Approximate values from a learned model.

AlNiMg (112) [Imma, no. 74] by ML-r2SCAN meta-GGA → work function 4.1 eV
ML SnSe2 in contact with TaS2 by ML-r2SCAN+rVV10 → unrelaxed work of separation 0.3 J/m²
trigonal Ta2C(0001) grown on cubic MgAu(100) by ML-r2SCAN+rVV10 (remark: this method failed a lab check) → work of separation 3.6 J/m²
Ni9CoV2 [P4/mmm, no. 123] by ML-r2SCAN meta-GGA → shear modulus 109 GPa
SnGe4Te5Pb (001) [P2/m, no. 10] by ML-r2SCAN+rVV10 → work function 4.1 eV
a-Co76Hf14Si7B3 by ML-r2SCAN meta-GGA (remark: a learned potential made the glass) → density 9.9 g/cm³
Mn3Sr2O8 [C2/m, no. 12] by ML-r2SCAN+U and HSE06 → electronic permittivity 4.8
Ba2Ac(CO3)2F3 [Pbcn], F vacancy, in the growth that favours it most by ML-r2SCAN with HSE06 band edges (remark: further charges may be stable) → formation energy with Fermi level in mid gap 0.8 eV
GaCu2Ba2 (310) [Immm, no. 71] by ML-r2SCAN meta-GGA → work function 2.5 eV
N2Mg16Ga [R3m, no. 160] by ML-r2SCAN meta-GGA → plasma frequency 3.9 eV
Ti2VZnAgAu4O10 [R3m] by ML-r2SCAN meta-GGA → formation energy -1.7 eV/atom
copper aluminum diselenide [I-42d, no. 122], Cu(i) by an ML model of the study of a defect (r2SCAN, against HSE06's band edges) (remark: further charges may be stable) → defect's formation energy in mid-gap, under the growth that favours it 1.7 eV